Machine-learning estimates, not calculations

Calculations on F on O's site next to Si on O's site in HfO2 [Pca21] with ML-estimated hybrid DFT (HSE06) yield a binding energy (positive if they attract) (between neutral defects) of 2.78 eV.